# Approximate values from a learned model for materials that may not exist

ML-r2SCAN meta-GGA predicts that monoclinic Li3TlRh2O6 (lithium thallium rhodium oxide) [C2/m] has an effective mass of a hole (m*h) of 4.1 m₀.
ML-r2SCAN meta-GGA gives CsCoH4 [P42/nmc] a static dielectric constant ε0 of 7.7.
ML-r2SCAN meta-GGA gives orthorhombic Sr2VO4Cl [Pbcm] an electronic contribution to the dielectric constant of 3.17.
ML-r2SCAN+rVV10 predicts that Ba (110) in contact with rock salt-type TaN (110) (remark: this method failed a lab check) has an interface separation energy of 2.23 J/m^2.